Machine-learning estimates for known or invented materials

* Sr2ScInS5 [Cmc2_1, #36], Sc_In, under the most favorable growth conditions for the defect: ML-r2SCAN with HSE06 band edges (remark: further charges may be stable) E_form (E_F at midgap) 0.27 eV
* TiPd3O8 [Pmn2_1, #31]: ML-DD-r2SCANH with spin-orbit coupling predicted band gap 1.28 eV
* α-Al(100)/orthorhombic CaTiO3(010) interface, coincidence cell 4: ML-r2SCAN+rVV10 with HSE06 band edges (remark: this method failed a lab check) n-SBH 0.22 eV
* MgCoMnS4 [Imma, #74]: ML-r²SCAN shear modulus μ 28.6 GPa
* InP–In0.6875Al0.3125As0.5625P0.4375 heterointerface grown on In0.5625Al0.4375As(110): ML-HSE06 with spin–orbit coupling (remark: this method failed a lab check) valence-band edge of InP above that of In0.6875Al0.3125As0.5625P0.4375 -0.12 eV
* RuZn3 on AlN(10-10): ML-r2SCAN with HSE06 band edges (remark: this method failed a lab check) n-SBH 3.00 eV
* amorphous As12Sb19Te42Se27: ML-r2SCAN with HSE06's shift (remark: a learned potential made the glass; this method failed a lab check) predicted Tauc optical gap 0.80 eV
* Rb3SiF7 [P4/mbm, #127]: ML-HSE electronic dielectric constant 1.98